amorphous As69Al31 oxynitride with 13% N by ML-r2SCAN meta-GGA (remark: a learned potential made the glass) => E_form -2.04 eV atom⁻¹
a-Ta₁₃.₇Si₁₃.₁La₅.₁O₆₈.₁ by ML-r2SCAN meta-GGA (remark: a learned potential made the glass) => E_form -3.07 eV atom⁻¹
a-Si0.6Sb0.4 by ML-r2SCAN+D3 (remark: a learned potential made the glass) => E_form -0.10 eV atom⁻¹
a-Sb22Se67Te11 by ML-r2SCAN+D3 (remark: a learned potential made the glass) => E_form -0.04 eV atom⁻¹
a-Ta0.45Si0.35Al0.2O2.125 by ML-r2SCAN meta-GGA (remark: a learned potential made the glass) => E_form -2.96 eV atom⁻¹
a-Si0.67La0.33OxNy (N/(N+O) = 0.16) by ML-r2SCAN meta-GGA (remark: a learned potential made the glass) => E_form -2.87 eV atom⁻¹
a-As17Ge43Se40 by ML-r2SCAN+D3 (remark: a learned potential made the glass) => E_form -0.06 eV atom⁻¹
a-As24Ge7Se59Si10 by ML-r2SCAN+D3 (remark: a learned potential made the glass) => E_form -0.16 eV atom⁻¹
a-Si0.83Y0.17O1.915 by ML-r2SCAN meta-GGA (remark: a learned potential made the glass) => E_form -3.05 eV atom⁻¹
a-Si0.73Mg0.24Y0.03OxNy (N/(N+O) = 0.06) by ML-r2SCAN meta-GGA (remark: a learned potential made the glass) => E_form -2.80 eV atom⁻¹
a-Al0.77Ta0.15Si0.08O1.69 by ML-r2SCAN meta-GGA (remark: a learned potential made the glass) => E_form -3.07 eV atom⁻¹
amorphous Al56Y26Si18 oxide by ML-r2SCAN meta-GGA (remark: a learned potential made the glass) => E_form -3.28 eV atom⁻¹
a-Ge65S5Si12Te18 by ML-r2SCAN+D3 (remark: a learned potential made the glass) => E_form -0.01 eV atom⁻¹
amorphous Ge26As33S38Se3 by ML-r2SCAN+D3 (remark: a learned potential made the glass) => E_form -0.09 eV atom⁻¹
a-As6Ge20Se41Te33 by ML-r2SCAN+D3 (remark: a learned potential made the glass) => E_form -0.04 eV atom⁻¹
amorphous Ge20Ga33Te25Se22 by ML-r2SCAN+D3 (remark: a learned potential made the glass) => E_form -0.28 eV atom⁻¹
a-Ge9P59Sb23Te9 by ML-r2SCAN+D3 (remark: a learned potential made the glass) => E_form 0.03 eV atom⁻¹
a-Al0.52La0.38Si0.1O1.55 by ML-r2SCAN meta-GGA (remark: a learned potential made the glass) => E_form -3.36 eV atom⁻¹
a-S44Sb37Si19 by ML-r2SCAN+D3 (remark: a learned potential made the glass) => E_form -0.35 eV atom⁻¹
a-Ge13S22Te65 by ML-r2SCAN+D3 (remark: a learned potential made the glass) => E_form 0.02 eV atom⁻¹
a-Ge33S29Se20Si18 by ML-r2SCAN+D3 (remark: a learned potential made the glass) => E_form -0.24 eV atom⁻¹
a-As8S82Ta10 by ML-r2SCAN+D3 (remark: a learned potential made the glass) => E_form -0.16 eV atom⁻¹
a-Al0.52Si0.43Ta0.05OxNy (N/(N+O) = 0.3) by ML-r2SCAN meta-GGA (remark: a learned potential made the glass) => E_form -2.38 eV atom⁻¹
a-Ge46Se41Si13 by ML-r2SCAN+D3 (remark: a learned potential made the glass) => E_form -0.09 eV atom⁻¹